Estimates, from a fitted model

For each compound: ML-estimated bulk modulus [GPa]; ML-estimated ΔH_f [eV/atom]; ML-estimated melting point [K]
YSn$_{4}$F$_{2}$ is 56 -1.52 878
Hf2.86S3.61O0.39 is 111 -1.90 2020
Mg$_{0.84}$Fe$_{0.16}$O (No. 225) is 162 -2.81 2235
NbFe3 (I4/mmm) is 176 -0.07 1688
Al$_{2}$Zn (No. 15) is 78 -0.06 831
Ir$_{4}$Yb is 246 -0.38 2244
Al$_{0.56}$Ga$_{0.24}$Ni$_{6.32}$W$_{0.88}$ is 215 -0.19 1581
Nb2Zn9Ni3 is 129 -0.24 1218
SrBr$_{1.23}$Cl$_{0.77}$ is 32.0 -2.66 1023
CuMo is 204 0.10 1629
Mo7C3 (Pnma) is 314 -0.13 2543
Cs$_{4}$Dy$_{2}$SbCl$_{13}$ is 16.9 -2.18 1028
AgI0.5Cl0.5 is 30.0 -0.45 674
Sn$_{2}$W is 127 0.10 1546
Ga$_{4}$Sb$_{8}$CS$_{11}$Cl$_{10}$ is 18.1 -0.67 606
LiBr$_{0.7}$I$_{0.3}$ is 23.7 -1.68 770
BeZnTe$_{2}$ is 56 -0.51 1471
Yb$_{2}$Pd$_{2}$O$_{7}$ (No. 227) is 206 -1.95 1888
Ta$_{0.07}$W$_{0.93}$B is 362 -0.40 2987
Rb$_{2}$IrO$_{3}$ is 46.8 -1.33 1161
PrCuSb is 71 -0.83 1606
BV2 is 237 -0.60 2495
La$_{0.1615}$Y$_{0.0085}$Co$_{4}$Bi$_{11.64}$ is 62 0.02 782
CrSeCl is 22.6 -1.04 1112